Approximate values from a learned model for possibly hypothetical materials.

| crystal | symmetry | case | theory | remark | result |
|---|---|---|---|---|---|
| Al2(Ti3H2O6)3·6H2O | R32, #155 | - | ML-r²SCAN+rVV10 | - | shear modulus G 37.2 GPa |
| SrO (strontium monoxide) | Fm-3m, #225 | point defect Mn_O | ML-r²SCAN with HSE06 band edges | further charges may be stable | (1-/0) level relative to the valence band maximum 3.91 eV |
| FeLi7 | Fm-3m, #225 | neutral point defect v_Li, Li-rich limit | ML-r2SCAN | - | energy of formation 0.42 eV |
| film of SbNb on a-ZrO2, interfacial oxygen 2 nm⁻² | - | - | ML-r2SCAN | a learned potential made the glass; this method failed a lab check | effective metal work function 4.40 eV |
| In0.5Ga0.5As0.75P0.25/AlGaSb (Al content 18.75%) heterostructure, pseudomorphic on GaSb(001) | - | - | ML-HSE06 + SOC | this method failed a lab check | E_v(In0.5Ga0.5As0.75P0.25) - E_v(Al0.1875Ga0.8125Sb) -0.36 eV |
| RbAg2Y3Te6 | C2/m | (710) surface, from the bulk band edges | ML-r²SCAN+rVV10 | - | IP 4.64 eV |
| VS2 contact to single-layer InSe | - | - | ML-r²SCAN+rVV10 with HSE06 band edges | this method failed a lab check | Schottky barrier Φ_n 1.40 eV |
| PdAuO2 | C2/m, #12 | neutral point defect v_O, O-rich limit | ML-r2SCAN | - | energy of formation 2.12 eV |
| glassy W54N40Ta6 | - | - | ML-r2SCAN | a learned potential made the glass; the modulus is about 15% above a fully relaxed glass's | Young's modulus (Y) 231 GPa |
| amorphous Al67La21Si12 oxide | - | - | an ML model of a learned potential | - | ρ_mass 3.73 g/cm3 |
| 4H-SiC(0001) with a Ca5Au3 overlayer | - | - | ML-r²SCAN with HSE06 band edges | this method failed a lab check | Schottky barrier Φ_n 1.22 eV |
| glassy Se64Ge19Sb11Te6 | - | - | an ML model of a learned potential | - | ρ_mass 4.41 g/cm3 |
| URh2Ge2 | P2/c, #13 | - | ML-r2SCAN | - | free-carrier plasma frequency 2.02 eV |
| In0.125Al0.625Ga0.25N/InAlN (In content 31.25%) heterostructure, pseudomorphic on In0.125Al0.875N(10−10) | - | - | ML-HSE06 + SOC | this method failed a lab check | E_v(In0.125Al0.625Ga0.25N) - E_v(In0.3125Al0.6875N) -0.28 eV |
| In8Ag4SbTe2P3Se6 | C2/c | Se on P's site | ML-HSE06 | further charges may be stable | (0/1+) level relative to the valence band maximum 0.76 eV |
| glassy Te47S25As20Ge8 | - | - | ML-HSE06 | a learned potential made the glass | predicted E_gap (excl. tail states) 1.63 eV |
| AgGdTe2 (01-18) | R-3m, #166 | from the bulk band edges | ML-HSE06 | - | IP 5.12 eV |
| glassy SnO2-MgO-In2O3 (molar ratio 72.3:23:4.7) | - | - | ML-r2SCAN | a learned potential made the glass | ε_s 14.1 |
| TiOS | Amm2 | - | ML-r²SCAN+rVV10 | - | ΔH_f -2.33 eV atom⁻¹ |
| In0.0625Al0.9375As0.0625P0.9375/Si0.46875Ge0.40625Sn0.125 on GaAs(001) | - | - | ML-HSE06 + SOC | this method failed a lab check | E_c(Si0.46875Ge0.40625Sn0.125) - E_c(In0.0625Al0.9375As0.0625P0.9375) 0.25 eV |
| Co3O4 (cobaltosic oxide) | Fd-3m, #227 | 300 K | ML-r²SCAN+U | - | phonon thermal conductivity of the isotopically pure crystal 73 W/m-K |
| Cs2IrBr2F4 (20-1) | C2, #5 | - | ML-r²SCAN+rVV10 | - | γ_surf 0.19 J m⁻² |
| UMgZn2 (331) | Fm-3m, #225 | - | ML-r2SCAN | - | γ_surf 1.37 J m⁻² |
| Ta2NiAl3 (0001) | R-3m, #166 | - | ML-r2SCAN | - | work function Φ 4.26 eV |